formula, symmetry, method, elastic shear modulus [GPa]
orthorhombic tantalum molybdenum carbide (TaMo₂C₂), Pbam, ML-r²SCAN, 159